Calculated results with some random noise added

Task: estimate the approximate HSE06 result for a Sc$_\text{Hf}$-Sr$_\text{Hf}$ pair in monoclinic hafnium oxide.
Answer: binding energy E$_b$ (energy cost of separating the pair) for Sc$_\text{Hf}^{-}$ + Sr$_\text{Hf}^{2-}$ → (Sc$_\text{Hf}$–Sr$_\text{Hf}$)$^{3-}$ -0.42 eV

Q: What does approximate r2SCAN give for N migration by the interstitial mechanism in Al2O3 in R-3c (corundum, charge +3) (remark: r2SCAN's barrier changed by +0.36 eV from the smaller supercell to the larger, so it may not be converged in the cell's size)?
A: The three-dimensional migration energy is 3.22 eV.